compound	symmetry	functional	remark	result
hexagonal VAlLa$_3$Se$_7$	P6$_3$, #173	ML-r2SCAN and HSE06	-	elastic modulus c$_{13}$ 43 GPa
Ir(111) on Ni2Si(100) (Co2Si structure)	-	ML-r2SCAN+rVV10	this method failed a lab check	wetting angle 64 degrees
orthorhombic Zn$_2$Ni$_2$La$_3$Ge$_4$	Immm, #71	ML-r²SCAN	-	spin polarization at the Fermi level -4 %
Hf3Mn5Fe2N10	P6/mmm	ML-r²SCAN	-	ferromagnetic stabilization energy relative to the lowest competing magnetic order -122 meV per magnetic atom
Sm3Co2Si2	Cmcm	ML-r²SCAN	-	solar energy absorption of an opaque layer 47 %
rhombohedral HfCr$_3$GaS$_8$	R3m, #160	ML-r2SCAN shifted to the HSE06 gap	-	estimated excess of the optical onset over the energy gap 0.17 eV
SrMg2Bi2	P-3m1	ML-r2SCAN+rVV10 and r2SCAN	-	I$_{IR}$ of the strongest band 680 km/mol
tetragonal Sn$_3$Fe$_3$PoSb$_3$O$_{20}$	P4$_2$nm, #102	ML-r2SCAN+U and HSE06	-	I$_{IR}$ of the strongest band 5420 km/mol